Machine-learning estimates for materials that may not exist (not first-principles results)

We ran ML-DFT (r2SCAN) on the (01-12) face of trigonal Ga2 La3 Zn1 (No. 164) and found that its work function is 3.1 eV.
We ran ML-DFT (PBEsol) on the (3 1 2) face of tetragonal CoGe2 (cobalt digermanide) (No. 139) and found that its work function is 4.7 eV.
We ran ML-DFT (r2SCAN) on the (001) surface of Ta2Au (I4/mmm) and found that its work function is 4.7 eV.
We ran ML-DFT (PBEsol) on the (2-1-12) face of trigonal Co1 Ni2 Sb6 (No. 162) and found that its work function is 4.6 eV.